Predictions of a model fitted to DFT for real and hypothetical materials.

Q: What does ML-r²SCAN give for Ca2Zr3Al3Pd in Immm?
A: The bulk modulus B is 71 GPa.

Task: estimate the ML-r2SCAN+U result for Li3Ni16O35PtSi8 in C2/m, monoclinic.
Answer: bulk modulus B 189 GPa

Q: What does ML-r²SCAN give for Al2CuRh3 in P-3m1, trigonal?
A: The bulk modulus B is 216 GPa.

Q: What does ML-r²SCAN give for Cu6F5Mg2N4Ni in Cmcm, orthorhombic?
A: The bulk modulus B is 119 GPa.

Q: What does ML-r2SCAN+rVV10 give for CSe2TaV in P3m1, trigonal?
A: The bulk modulus B is 70 GPa.

Q: What does ML-r²SCAN give for FeSSc4 in Pnma, orthorhombic?
A: The bulk modulus B is 73 GPa.

Q: What does ML-r²SCAN give for Au3TeO9 in Cc?
A: The bulk modulus B is 71 GPa.

Task: estimate the ML-r²SCAN result for GaIn3La2Pd4 in P-4m2, tetragonal.
Answer: bulk modulus B 94 GPa

Task: estimate the ML-r²SCAN result for gadolinium dioxymonocyanamide in P-3m1, trigonal.
Answer: bulk modulus B 123 GPa

Q: What does ML-r²SCAN give for Ba9Pb4C in I4/m?
A: The bulk modulus B is 20.5 GPa.

Q: What does ML-r²SCAN give for W4Zn3 in P6/mmm, hexagonal?
A: The bulk modulus B is 227 GPa.

Task: estimate the ML-r2SCAN+U result for Ca5Ti3Mn2B8O24 in C2/c.
Answer: bulk modulus B 127 GPa

Task: estimate the ML-r²SCAN result for Cu6Ga11La3Mg3Sr3 in Pmmn, orthorhombic.
Answer: bulk modulus B 63 GPa

Q: What does ML-r²SCAN give for AgCaO9V3 in P-1, triclinic?
A: The bulk modulus B is 58 GPa.

Q: What does ML-r²SCAN give for AlMo2N3Ti3 in P4/mmm, tetragonal?
A: The bulk modulus B is 247 GPa.

Q: What does ML-r2SCAN+rVV10 give for BiSc4Te2Tl in P2/m, monoclinic?
A: The bulk modulus B is 67 GPa.

Q: What does ML-r²SCAN give for N13Sn6Y5Zr12 in R-3m, rhombohedral?
A: The bulk modulus B is 146 GPa.

Task: estimate the ML-r2SCAN+U result for O16RuSc3V4 in P2/m, monoclinic.
Answer: bulk modulus B 142 GPa

Q: What does ML-r²SCAN give for La2GaSn in P21/m?
A: The bulk modulus B is 56 GPa.

Q: What does ML-r²SCAN give for Hg7In8NaO16 in I4/mmm, tetragonal?
A: The bulk modulus B is 100 GPa.

Q: What does ML-r²SCAN give for AlCa3N3 in P63/m, hexagonal?
A: The bulk modulus B is 87 GPa.

Task: estimate the ML-r²SCAN result for Ba3Ge2P4 in P21/c, monoclinic.
Answer: bulk modulus B 45.5 GPa

Q: What does ML-r²SCAN give for CaO3Pd in P21/m, monoclinic?
A: The bulk modulus B is 134 GPa.

Q: What does ML-r²SCAN give for LaMgNi2Zn2 in P-3m1?
A: The bulk modulus B is 85 GPa.

Q: What does ML-r2SCAN+U give for CdCrMnO3S3 in P-1, triclinic?
A: The bulk modulus B is 65 GPa.

Task: estimate the ML-r²SCAN result for YHf2Sc6Ti3Mn4 in Cmm2.
Answer: bulk modulus B 65 GPa

Task: estimate the ML-r²SCAN result for CaInO5Ta in C2/c, monoclinic.
Answer: bulk modulus B 102 GPa

Task: estimate the ML-r²SCAN result for B4Os4Pr in P42/n, tetragonal.
Answer: bulk modulus B 274 GPa

Q: What does ML-r2SCAN+rVV10 give for AsCrO3 in R3c, rhombohedral?
A: The bulk modulus B is 107 GPa.

Q: What does ML-r2SCAN+rVV10 give for Ru2TaZr in Fm-3m, cubic?
A: The bulk modulus B is 235 GPa.

Q: What does ML-r²SCAN give for Ba10CuPt4Tl6 in I4/m, tetragonal?
A: The bulk modulus B is 27.6 GPa.

Task: estimate the ML-r²SCAN result for NSbSnY4 in Cmcm, orthorhombic.
Answer: bulk modulus B 77 GPa